Neither calculated nor measured, every value below is a machine-learned model's estimate of what the named method would find. Some random noise has been added.

Surrogate HSE06 puts the pairwise binding energy for a complex of one P atom in place of a host As atom and Ge on the B sublattice at nearest-neighbour separation in zinc-blende BAs (remark: all defects neutral) at 1.08 eV.
For the 1NN complex of one Re atom in place of a host Ga atom with an interstitial Ni atom in zinc-blende GaP (remark: all defects neutral), we find the surrogate HSE06 binding energy to be 1.1 eV.
The pair stabilization energy (energy saved by combining two neutral defects into a neutral complex) that surrogate HSE06 assigns to the nearest-neighbour configuration of the V_O defect and Cu on the Sc sublattice in Sc2O3 is about 5.53 eV.
Next is a pair of adjacent defects in SiGe, ordered as zinc blende (the real alloy is random) comprising an interstitial H atom and one In atom in place of a host Si atom, where surrogate HSE06 puts the neutral complex binding energy at 1.3 eV.
Method: surrogate r2SCAN; property: bulk-to-interface segregation energy; structure: one S atom in an interstitial position in the interfacial region of TiN/SiGe(001) (remark: an idealized interface); value: -4.41 eV.
[surrogate r2SCAN] The dopant segregation energy (positive if the dopant prefers the semiconductor interior to every interface site) for interstitial B at the interface of Si(111) with an overlayer of WP2 (remark: an idealized interface) is about -4.1 eV.
In surrogate r2SCAN, the segregation energy (minimum dopant energy over interface sites minus its energy within the semiconductor) associated with Cu at an interstitial site at the interface of Ge(110) with an overlayer of C49-TiSi2 (remark: an idealized interface) is about -1.96 eV.
Surrogate HSE06 pair stabilization energy (energy saved by combining two neutral defects into a neutral complex) for a pair of adjacent defects in Ge (Fd-3m) comprising an interstitial Co atom and an extra W atom between lattice sites: 1.66 eV.
Going by surrogate HSE06, the association energy (energy released on pairing, with all species neutral) for an interstitial Ni atom with the Cu interstitial as its nearest neighbour in rutile TiO2 should be -0.02 eV.
Entry for the Co interstitial and an interstitial Al atom side by side in bulk hexagonal BN: surrogate HSE06 binding energy (cost of moving the two defects far apart, all species neutral) = 3.21 eV.
For the defect-pair binding energy of the nearest-neighbour pair of a single Ta atom replacing Ge and substitutional Ag on the Ge site in SiGe (remark: all defects neutral), surrogate HSE06 yields about 1.29 eV.
Note on the complex formed when an extra Ni atom between lattice sites joins the vacancy-dopant cluster As3V in silicon: capture energy (drop in energy on adding one neutral interstitial to the neutral cluster) with surrogate HSE06 is about 2.6 eV.
Method: surrogate r2SCAN; property: segregation energy (energy change on moving the dopant from inside the semiconductor to its most stable interface site); structure: Hf3Si2 (U3Si2 type) on Si(001) with the S interstitial at the interface (remark: an idealized interface); value: about -1.5 eV.
